Predictions of a model fitted to DFT for real and hypothetical materials

Q: What does ML-r2SCAN+rVV10 give for SrGdLiTe₃ in #1?
A: The me* is 0.65 m_e.